Machine-learning estimates for known or invented materials (not first-principles results).

Within ML-r2SCAN+rVV10, a neutral missing Ag atom (v_Ag) in triclinic Ag2AsSe3 in P-1 (Ag-rich regime) is found to have a formation energy of 0.62 eV.